Estimated by a model fitted to DFT

At the ML-HSE06 level, N at a site normally held by O next to W occupying one Sn site in rutile SnO2 [P42/mnm] shows a binding energy of the complex formed via N_O(+3) + W_Sn(+2) → N_O–W_Sn(+5) of -1.22 eV. According to surrogate HSE06, Be on Al's site next to C on Al's site in sapphire (Al2O3) has a complex binding energy, Be_Al(-1) + C_Al(-3) + 2 e⁻ → Be_Al–C_Al(-6) of 0 eV. At the surrogate HSE06 level, the K_i defect and Y on the O sublattice on neighbouring sites in cubic Y2O3 [Ia-3] shows a binding energy (positive if they attract) (Y_O(+3) + K_i(+1) → Y_O–K_i(+4)) of -0.47 eV. According to surrogate HSE06, the Sn_Hf-Sn_Si pair in hafnon (HfSiO4) has a binding energy (positive if they attract) (Sn_Hf(-2) + Sn_Si(0) → Sn_Hf–Sn_Si(-2)) of 0.41 eV.